ML-r2SCAN+rVV10 gives AgCu<sub>2</sub>PS<sub>4</sub> (010) (Pmn2<sub>1</sub>) on Fe<sub>3</sub>C (010) (Pnma) (remark: this method failed a lab check) a work of separation (WoS) of 2.3 J/m2.
ML-r2SCAN+rVV10 predicts that Si<sub>3</sub>N<sub>4</sub> (10-10) (P31c) on Al<sub>2</sub>O<sub>3</sub> (100) (C2/m) (remark: this method failed a lab check) has a work of separation (WoS) of 1.6 J/m2.